Crystal & Symmetry & Functional & Cohesive energy with spin-orbit coupling [eV/atom] \\
\hline
La6AlSn & P4/mmm, No. 123 & ML-DFT (r2SCAN) & 4.10 \\
Cu2LaGaTe4 & I-4 & ML-r²SCAN+rVV10 & 3.68 \\